Estimated by a model fitted to DFT

Calculations on ThIr₅(0001) [P6/mmm] on a CoSn₂(110) [I4/mcm] substrate with estimated r2SCAN+rVV10 yield a W_sep of 4.2 J m-2. Calculations on Ca₂ZnN₂(001) [I4/mmm] on a ZnF₂(100) [P4₂/mnm] substrate with estimated r2SCAN+rVV10 yield a W_sep of 0.72 J m-2. Calculations on LaPd₃(100) [Pm-3m] on an AlSb(110) [F-43m] substrate with estimated r2SCAN+rVV10 (remark: this method failed a lab check: work of separation) yield a W_sep of 2.56 J m-2. Calculations on Fm-3m YB12(100) on P63/mcm Ti5Si3(10-10) with estimated r2SCAN+rVV10 yield a W_sep of 4.55 J m-2. With estimated r2SCAN+rVV10, we obtain for YB₁₂(110) [Fm-3m] on a Mg₂Si(110) [Fm-3m] substrate (remark: this method failed a lab check: work of separation) a W_sep of 2.23 J m-2. With estimated r2SCAN+rVV10, we obtain for Nb(110) [Im-3m] on a CoGe₂(201) [Cmce] substrate a W_sep of 3.94 J m-2. With estimated r2SCAN+rVV10, we obtain for MoS₂(0001) [P6₃/mmc] on a SrSb₂O₆(11-20) [P-31m] substrate a W_sep of 0.34 J m-2. Calculations on LaGa₂(10-11) [P6/mmm] on a CsPbF₃(110) [Pm-3m] substrate with estimated r2SCAN+rVV10 (remark: this method failed a lab check: work of separation) yield a W_sep of 0.97 J m-2. With estimated r2SCAN+rVV10, we obtain for LaCuOSe(100) [P4/nmm] on a PbSe(110) [Fm-3m] substrate a W_sep of 0.74 J m-2. Calculations on P63/mmc Zr3Al3C5(0001) on Pm-3m Ti3AlN(100) with estimated r2SCAN+rVV10 yield a W_sep of 2.78 J m-2. With estimated r2SCAN+rVV10, we obtain for Al(111) [Fm-3m] on a Li₂AgSb(110) [F-43m] substrate (remark: this method failed a lab check: work of separation) a W_sep of 1.07 J m-2. Calculations on a Ti(0001)/CdF₂(111) stack with estimated r2SCAN+rVV10 (remark: this method failed a lab check: a work of adhesion's change between two substrates) yield a W_sep of 3.17 J m-2.